Surrogate-model predictions

We ran estimated r²SCAN+rVV10 on Pm-3m YMg(100) on Pm-3m BaSnO3(100) (remark: this method failed a lab check: work of separation) and found that its work of separation is 4.14 J/m².
We ran estimated r²SCAN+rVV10 on the F-43m ScPdSb (110)/F-43m CdSe (110) interface and found that its work of separation is 1.58 J/m².
When the I4/mcm Ta$_{2}$Ni (101)/Fm-3m HfC (100) interface is calculated with estimated r²SCAN+rVV10, the work of separation is 3.46 J/m².
We ran estimated r²SCAN+rVV10 on the Fm-3m Ac (100)/I4$_{1}$/amd LuPO$_{4}$ (110) interface (remark: this method failed a lab check: work of separation) and found that its work of separation is 0.88 J/m².
When the Pm-3m LuPd (110)/I4$_{1}$md NbP (101) interface is calculated with estimated r²SCAN+rVV10, the work of separation is 3.12 J/m².
When F-43m GaAs(111)A on P-3m1 CaZn2As2(0001) is calculated with estimated r²SCAN+rVV10, the work of separation is 1.02 J/m².
We ran estimated r²SCAN+rVV10 on the Pm-3n Nb$_{3}$Ge (110)/C2/m BiSe$_{2}$ (100) interface (remark: this method failed a lab check: work of separation) and found that its work of separation is 3.53 J/m².
We ran estimated r²SCAN+rVV10 on the Fm-3m ZrC (100)/P6$_{3}$/mmc C (0001) interface and found that its work of separation is 0.42 J/m².
When the P6/mmm HfB$_{2}$ (10-11)/P-3m1 Sm$_{2}$O$_{2}$S (0001) interface is calculated with estimated r²SCAN+rVV10 (remark: this method failed a lab check: work of separation), the work of separation is 1.72 J/m².
When the P6$_{3}$/mmc AlTi$_{4}$N$_{3}$ (0001)/Pna2$_{1}$ ZnSiN$_{2}$ (010) interface is calculated with estimated r²SCAN+rVV10 (remark: this method failed a lab check: work of separation), the work of separation is 3.77 J/m².
When Immm Nb3B4(001) on Pm-3m YPd3(100) is calculated with estimated r²SCAN+rVV10, the work of separation is 4 J/m².
When the Na (110)–BaSO$_{4}$ (100) interface is calculated with estimated r²SCAN+rVV10 (remark: this method failed a lab check: a work of adhesion's change between two substrates), the work of separation is 0.69 J/m².
When the Ba (110)–tetragonal zirconia-structured HfO$_{2}$ (001) interface is calculated with estimated r²SCAN+rVV10 (remark: this method failed a lab check: a work of adhesion's change between two substrates), the work of separation is 1.27 J/m².
When the Pm-3m TiRe (100)/R-3m KPrTe$_{2}$ (10-14) interface is calculated with estimated r²SCAN+rVV10 (remark: this method failed a lab check: work of separation), the work of separation is 1.79 J/m².
We ran estimated r²SCAN+rVV10 on the Cmcm ZrGe$_{2}$ (010)/F-43m ScNiSb (100) interface (remark: this method failed a lab check: work of separation) and found that its work of separation is 2.61 J/m².
When Pt(001) on PbF2(110) (fluorite structure) is calculated with estimated r²SCAN+rVV10 (remark: this method failed a lab check: a work of adhesion's change between two substrates), the work of separation is 0.7 J/m².
When the Fd-3m ZrW$_{2}$ (110)/I4/mmm Y$_{2}$BiO$_{2}$ (001) interface is calculated with estimated r²SCAN+rVV10, the work of separation is 3.03 J/m².
When the P6$_{3}$/mmc Ti (0001)/Pnnm OsAs$_{2}$ (101) interface is calculated with estimated r²SCAN+rVV10 (remark: this method failed a lab check: work of separation), the work of separation is 4.48 J/m².
We ran estimated r²SCAN+rVV10 on the Rh (001)–WC-terminated W$_{2}$C (110) interface (remark: this method has passed no lab check, and failed one on pairs that react) and found that its work of separation is 5.17 J/m².
When the P6$_{3}$/m Nb$_{3}$Te$_{4}$ (10-10)/P2$_{1}$/c TaON (100) interface is calculated with estimated r²SCAN+rVV10 (remark: this method failed a lab check: work of separation), the work of separation is 1.29 J/m².
When the P6$_{3}$/mmc Ti$_{2}$AlN (0001)/Pnnm InS (010) interface is calculated with estimated r²SCAN+rVV10 (remark: this method failed a lab check: work of separation), the work of separation is 3.89 J/m².
We ran estimated r²SCAN+rVV10 on the Pnma NiSi (001)/P6$_{3}$/mmc Hf (0001) interface and found that its work of separation is 4.54 J/m².
When Pm-3m PrCd(110) on Cmcm YSi(010) is calculated with estimated r²SCAN+rVV10, the work of separation is 1.55 J/m².
We ran estimated r²SCAN+rVV10 on the Fd-3m LiZn (110)/Pm-3m PdCu$_{3}$ (100) interface and found that its work of separation is 3.03 J/m².